compound & space group & method & product of resistivity and electron mean free path along the most favourable axis [×10⁻¹⁶ Ω m²] \\
\hline
Hf3GeN & Cmcm & ML-r2SCAN & 11.5 \\
Hg$_{5}$Mg$_{4}$Hf & P4/mmm, tetragonal & ML-r2SCAN & 11.2 \\
Pd$_{7}$Pt$_{5}$ & C2/m, monoclinic & ML-r2SCAN & 6.17 \\
Sr9Zn7Cu9Au2 & Imm2 & ML-r2SCAN & 15.3 \\
Hf3Rh2 & I4/mmm & ML-r2SCAN & 8.8 \\
Sc$_{2}$LiGa$_{9}$ & P4/mmm, tetragonal & ML-r2SCAN & 10.6 \\
La$_{3}$Zn$_{10}$Ni$_{3}$Pt$_{6}$ & P2/c, monoclinic & ML-r2SCAN & 13.7 \\
CaPd$_{2}$Zn & Cmcm, orthorhombic & ML-r2SCAN & 12.5 \\
TaTcGaN & P-6m2 & ML-r2SCAN & 10.7 \\
Mn$_{5}$Si & Cmmm, orthorhombic & ML-r2SCAN & 11.5 \\
Rh$_{8}$CrGe$_{2}$ & Immm, orthorhombic & ML-r2SCAN & 15.0 \\
Y2RhSi3 & Fmmm & ML-r2SCAN & 32.2 \\